compound	symmetry	system	functional	remark	result
(101) Lu2MgS4 surface	#62	-	ML-r²SCAN	-	E_vac − E_VBM 5.78 eV
PdIr on amorphous HfO2	-	-	ML-r²SCAN	a learned potential made the glass; this method failed a lab check	WF_eff 4.72 eV
(10-1) O48ReSi23 surface	#1	from the bulk band edges	ML-r²SCAN	-	E_vac − E_VBM 6.26 eV
amorphous aluminum silicon oxynitride (Si/(Al+Si) = 0.42, N/(N+O) = 0.23)	-	-	ML-r2SCAN with HSE06's shift	a learned potential made the glass; this method failed a lab check	estimated optical band gap (Tauc) 5.44 eV
amorphous SiO2–HfO2 dielectric stack incorporating a layer of Ge–Nb–O with cation fractions of 50% Ge and 50% Nb	-	-	ML-r²SCAN	a learned potential made the glass; this method failed a lab check; the HfO2 is largely crystalline	V_th shift -0.155 V
(100) F7H8P2Pa surface	#14	from the bulk band edges	ML-HSE	-	E_vac − E_VBM 8.59 eV
AlN2Ti	#123	neutral Ti monovacancy, Ti-rich chemical potentials	ML-r²SCAN	-	defect formation energy 1.47 eV
AsSb3Te4Y8	#166	-	ML-r²SCAN	-	intraband plasma frequency 3.88 eV
Al in the Pt matrix (T = 800 K)	-	-	ML-r²SCAN	-	segregation free energy at grain boundaries (ΔF_seg) 0.00 eV
Er2In4Mo6Zr5	#7	-	ML-r²SCAN	-	room-temperature resistivity 110 μΩ·cm
LaN3Y2	#12	-	ML-HSE	-	total (electronic + ionic) dielectric constant 104
NbSe2/monolayer α-In2Se3 (octahedral In down) junction	-	-	ML-r2SCAN+rVV10	-	unrelaxed work of separation W_sep 0.24 J m⁻²